Output of a DFT surrogate for real and hypothetical materials (not simulated directly):

| Crystal | Symmetry | System | Method | Remark | Result |
|---|---|---|---|---|---|
| Mg2SnSiP4 | I-4 | Co on Mg's site, in the growth that favours it most | ML-r²SCAN with HSE06 band edges | further charges may be stable | formation energy with Fermi level at valence band top (charge -1) 3.38 eV |
| Ca₂CuAlO₅ | Ima2 | - | ML-DFT-r2SCAN | - | largest atomic moment 0.84 μB |
| Mg₆MnSe₈ | Fm3̄m | - | ML-r²SCAN shifted to the HSE06 gap | - | predicted onset above band gap 0.355 eV |
| MnNi₅Ga₆ | Immm | - | ML-DFT-r2SCAN | - | largest spin moment within a sphere 3.46 μB |